Learned estimates of DFT results for known or invented materials (not simulated directly)

| formula | space group | functional | static k value |
|---|---|---|---|
| Rb2SeOF4 | Cmcm | ML-r2SCAN and r2SCAN+rVV10 | 6.0 |
| Na2PbUTe4 | P2/m | ML-r2SCAN+rVV10 | 21 |
| Bi2P2O5Se | P-1 | ML-r2SCAN+D4 | 20 |
| CdYCsSe3 | Cmcm, No. 63 | ML-r2SCAN | 11 |
| Ti4Ge7MoF32 | Pm, No. 6 | ML-r2SCAN+U and HSE06 | 11 |
| La2B3AlN6 | P1, No. 1 | ML-PBEsol | 16 |
| C36H29N3O8 | P1, No. 1 | ML-r2SCAN and r2SCAN+rVV10 | 4.1 |
| AlAsS4 | I-4, No. 82 | ML-HSEsol | 7 |
| Ba2YFe3O8 | P4/mmm | ML-r2SCAN+U and HSE06 | 23 |
| LaNbCu3AsO11 | Cc | ML-r2SCAN | 23 |
| MgBe2H6O6 | P212121 | ML-r2SCAN | 5.7 |
| Sr8Mn2SiRuO16 | Cmmm | ML-r2SCAN+U and HSE06 | 19 |
| CaZn2CdTe4 | Cm | ML-r2SCAN and r2SCAN+rVV10 | 10 |
| Al2SmLaO6 | Pmn2_1, No. 31 | ML-r2SCAN | 22 |
| LiO | C2/m, No. 12 | ML-r2SCAN | 6.4 |
| BaSr2NiSi2O8 | P-3m1 | ML-r2SCAN | 14 |